Estimates for ideal, clean interfaces

{"formula": "Im-3m Fe(110) on Pm-3m ZrRu(100)", "xc": "ML-r²SCAN+rVV10", "work of separation per unit area [J/m^2]": 4.32}
{"formula": "Fm-3m Pt(100) on Fm-3m Co(111)", "xc": "ML-r²SCAN+rVV10", "work of separation per unit area [J/m^2]": 4.7}
{"formula": "Ce(111) on LiYF4(112) (scheelite structure)", "xc": "ML-r²SCAN+rVV10", "remark": "this method failed a lab check: a work of adhesion's change between two substrates", "interface separation energy [J/m^2]": 0.81}
{"formula": "film of cubic TiW(110) [bcc (110)] on orthorhombic Ti3B4(001)", "xc": "ML-r²SCAN+rVV10", "work of separation per unit area [J/m^2]": 3.51}
{"formula": "film of rhombohedral CaCN2(01-12) on cubic LiCl(100)", "xc": "ML-r²SCAN+rVV10", "work of separation per unit area [J/m^2]": 0.63}
{"formula": "film of tetragonal Pb2ZrTiO6(100) [perovskite (110)] on cubic InP(110)", "xc": "ML-r²SCAN+rVV10", "work of separation per unit area [J/m^2]": 1.21}
{"formula": "film of trigonal TiSe2(0001) on orthorhombic TlAgTe(100)", "xc": "ML-r²SCAN+rVV10", "remark": "this method failed a lab check: work of separation", "work of separation per unit area [J/m^2]": 0.37}
{"formula": "Ibam Ti6Ge5(110) on Pnnm OsAs2(010)", "xc": "ML-r²SCAN+rVV10", "remark": "this method failed a lab check: work of separation", "work of separation per unit area [J/m^2]": 2.54}